Machine-learning estimates, not calculations

FePt(001)/W2B(101) was studied in ML-predicted r2SCAN+rVV10, where its ideal work of separation (W_sep) equals 5.6 J/m². Within ML-predicted r2SCAN+rVV10, CuS(0001)/TiW(100) [bcc (100)] is found to have an ideal work of separation (W_sep) of 4.6 J/m². NbTe4(100)/Tc(0001) was studied in ML-predicted r2SCAN+rVV10, where its ideal work of separation (W_sep) equals 1.7 J/m². Within ML-predicted r2SCAN+rVV10, Sc(0001)/NiSi(210) (MnP type) (remark: this method has passed no lab check, and failed one on pairs that react) is found to have a separation work of 3.8 J/m².